Machine-learning estimates, not calculations

Calculations on Pd on the Si sublattice adjacent to Co at an interstitial site in c-Si with estimated HSE06 (remark: shallow levels aren't counted) yield an energy of the +1/0 transition below the conduction band bottom of 0.66 eV.